# Machine-learning estimates for known or invented materials

Rb2AgP2O7 [C2/c] was studied in ML-r2SCAN meta-GGA, where its effective hole mass equals 7.5 m₀.

The (10-1) surface of Au2PdPtN4 [C2/m] was studied in ML-r2SCAN meta-GGA, where its surface energy σ equals 0.76 J/m².

Cs3RbAg2Bi2 [Pm] was studied in ML-r2SCAN+rVV10, where its effective hole mass equals 2.76 m₀.

non-crystalline As0.57Sb0.15S0.28 was studied in ML-r2SCAN+rVV10 (remark: a learned potential made the glass), where its formation energy E_f equals 0.03 eV per atom.

a-Co0.6Ni0.21Si0.04B0.15 was studied in ML-r2SCAN meta-GGA (remark: a learned potential made the glass; the modulus is about 15% above a fully relaxed glass's), where its Young's modulus E equals 159 GPa.

Gd2Ru [P-3m1] was studied in ML-r2SCAN+rVV10, where its predicted band gap equals 0.00 eV.

Within ML-r2SCAN+rVV10, the Sn (100)–Sc-terminated ScB2 (0001) (aluminium diboride structure) interface (remark: this method failed a lab check) is found to have an interface separation energy of 2.71 J/m².

BaZnF4 [Pnna] was studied in ML-HSE06+D3, where its predicted band gap equals 7.24 eV.

The (100) surface of MgZnGeS4 [Pnma] was studied in ML-r2SCAN meta-GGA, where its ionization potential equals 6.76 eV.

Sr2Pb2ErCu3O8 [P4/mmm] was studied in ML-r2SCAN+U and HSE06, where its static dielectric constant equals 19.8.

LaYSbN [P3m1] was studied in ML-HSE06 + spin-orbit coupling, where its effective hole mass equals 0.247 m₀.

amorphous Si45La43Ta12 oxynitride with 23% N was studied in ML-HSE06 hybrid DFT (remark: a learned potential made the glass), where its predicted Eg including tail states equals 4.24 eV.